Neural-network predictions for real and hypothetical materials (not calculations)

ML-r2SCAN+rVV10 and r2SCAN run on BaYAuSe3 (Cmcm) finished: highest polar longitudinal frequency = 208 cm-1
ML-r2SCAN and r2SCAN+rVV10 run on Mg4Te3Se (P-4m2) finished: highest polar longitudinal frequency = 316 cm-1
ML-r2SCAN+U and HSE06 run on SrCaFeF7 (Pnma) finished: highest polar longitudinal frequency = 596 cm-1
ML-r2SCAN meta-GGA run on As2 Mg2 Sr1 (P-3m1) finished: highest polar longitudinal frequency = 304 cm-1
ML-r2SCAN and r2SCAN+rVV10 run on Be3 Cs12 S4 Te6 (P1) finished: highest polar longitudinal frequency = 649 cm-1
ML-r2SCAN+U and HSE06 run on Ca2 Cl2 Ni1 O10 Te4 (P-1) finished: highest polar longitudinal frequency = 812 cm-1
ML-r2SCAN and r2SCAN+rVV10 run on Ca1 I2 (P-3m1) finished: highest polar longitudinal frequency = 226 cm-1
ML-r2SCAN meta-GGA run on Cs3 Na1 O8 Se2 (P-3m1) finished: highest polar longitudinal frequency = 930 cm-1
ML-r2SCAN+U and HSE06 run on PdNi2PoO6 (P21/c) finished: highest polar longitudinal frequency = 656 cm-1
ML-r2SCAN and r2SCAN+rVV10 run on As2 Mg5 P8 Sn5 (P-1) finished: highest polar longitudinal frequency = 392 cm-1
ML-r2SCAN+rVV10 and r2SCAN run on Ga4Si6Te9S9 (Pm) finished: highest polar longitudinal frequency = 566 cm-1
ML-r2SCAN+U and HSE06 run on F1 Na1 O3 Rb2 Sr2 (P21/m) finished: highest polar longitudinal frequency = 488 cm-1
ML-r2SCAN+rVV10 and r2SCAN run on La1 Se2 Tl1 (R-3m) finished: highest polar longitudinal frequency = 186 cm-1
ML-r2SCAN and HSE06 run on O8 Sc1 Si2 Ta1 (I-4m2) finished: highest polar longitudinal frequency = 1128 cm-1
ML-r2SCAN+U and HSE06 run on Co3 F20 Rb8 V2 (P-1) finished: highest polar longitudinal frequency = 574 cm-1
ML-r2SCAN meta-GGA run on Ca2Sn (Pnma) finished: highest polar longitudinal frequency = 210 cm-1
ML-r2SCAN meta-GGA run on Hg1 O6 Ta2 (Pbcn) finished: highest polar longitudinal frequency = 886 cm-1
ML-r2SCAN and r2SCAN+rVV10 run on HfZrS6 (Pm) finished: highest polar longitudinal frequency = 549 cm-1
ML-r2SCAN+U and HSE06 run on BeLa2SeTe3 (Cm) finished: highest polar longitudinal frequency = 481 cm-1
ML-PBEsol+U run on Cr4 O9 Ti2 (Cc) finished: highest polar longitudinal frequency = 730 cm-1
ML-r2SCAN meta-GGA run on Ag1 Sc1 Se1 Sr1 Te2 (Cmcm) finished: highest polar longitudinal frequency = 227 cm-1
ML-r2SCAN and r2SCAN+rVV10 run on Ba1 Bi2 S4 (Pmm2) finished: highest polar longitudinal frequency = 301 cm-1
ML-r2SCAN meta-GGA run on O16 P3 Pt1 Y4 (I-42d) finished: highest polar longitudinal frequency = 1137 cm-1
ML-r2SCAN and HSE06 run on Cu2As2O7 (C2/c) finished: highest polar longitudinal frequency = 978 cm-1
ML-r2SCAN+rVV10 and r2SCAN run on As14 Bi1 O7 Sc3 Te20 (P-1) finished: highest polar longitudinal frequency = 586 cm-1
ML-r2SCAN meta-GGA run on Th14Hf7TiO44 (P1) finished: highest polar longitudinal frequency = 734 cm-1
ML-r2SCAN meta-GGA run on FeP2 (Pnnm) finished: highest polar longitudinal frequency = 508 cm-1
ML-r2SCAN meta-GGA run on Ag2 Al1 Ga1 S4 (P-3m1) finished: highest polar longitudinal frequency = 437 cm-1
ML-r2SCAN+U and HSE06 run on Rb4Cr6Co3I2O13 (P212121) finished: highest polar longitudinal frequency = 775 cm-1
ML-r2SCAN meta-GGA run on Ba3 O13 Ra1 Sc6 (P-1) finished: highest polar longitudinal frequency = 699 cm-1
ML-r2SCAN+rVV10 and r2SCAN run on K1 Sb1 Te2 (P-1) finished: highest polar longitudinal frequency = 184 cm-1
ML-r2SCAN and r2SCAN+rVV10 run on Ba1 O1 Sb2 Sr3 (P-1) finished: highest polar longitudinal frequency = 360 cm-1